ML-estimated energy of formation of CsIF$_2$ is -2.12 eV/atom at RT. ML-estimated energy of formation of Na$_2$IrGa$_2$O$_6$ is -1.81 eV/atom at RT. ML-estimated energy of formation of LiSe is -1.19 eV/atom at RT. ML-estimated energy of formation of KTaS$_3$ is -1.19 eV/atom at RT. ML-estimated energy of formation of DyGaI6 is -1.04 eV/atom at RT. ML-estimated energy of formation of Ge$_2$Yb is -0.65 eV/atom at RT. ML-estimated energy of formation of ScFe is -0.14 eV/atom at RT. ML-estimated energy of formation of ScO$_2$ is -3.30 eV/atom at RT.